Machine-learning estimates, not calculations

- monoclinic gallium sesquioxide, Sb–Nb defect pair (Sb_Ga–Nb_Ga): ML-predicted HSE06 binding energy (positive if they attract) (Nb_Ga(0) + Sb_Ga(0) → Nb_Ga–Sb_Ga(0)) 0.22 eV
- SiC [F-43m], Cu migration by the vacancy mechanism, 3C, on Si's site, paired with a vacancy of Si, charge +1: ML-predicted r2SCAN migration barrier 4.38 eV